Values estimated by a neural network for materials that may not exist

Calculations on Ca4Cu2Ga2O9 (Fmmm) with ML-r²SCAN shifted to the HSE06 gap yield an absorption threshold for vertical transitions at α = 10 μm⁻¹ of 3.56 eV. With ML-r²SCAN+rVV10 shifted to the HSE06 gap, we obtain for InGa2Se4 (Pmm2) an absorption threshold for vertical transitions at α = 10 μm⁻¹ of 2.83 eV. Calculations on C4Li6AgN3O5 (Pnma) with ML-r²SCAN+rVV10 shifted to the HSE06 gap yield an absorption threshold for vertical transitions at α = 10 μm⁻¹ of 5.15 eV. With ML-r²SCAN+rVV10 shifted to the HSE06 gap, we obtain for C15H12IF2N3O3 (P-1) an absorption threshold for vertical transitions at α = 10 μm⁻¹ of 3.88 eV.